According to ML-DFT (r2SCAN), the Pd-In compound Pd15In16 (Fm-3m) has a states at the Fermi level of 0.298 per eV per atom.